Predictions of a model fitted to DFT for real and hypothetical materials (not calculations).

CaTe2O5 [P21/c], Sb on Te's site | ML-r2SCAN with HSE06 band edges (remark: further charges may be stable) | trap level E$_t$ − E$_v$ (−1/0) 1.67 eV
TaCu$_3$TeO$_3$ [R3m, rhombohedral], migration of the copper interstitial, ion charge: 1, path: the easiest | ML-HSE06 on a learned potential's paths | activation barrier for hopping 0.13 eV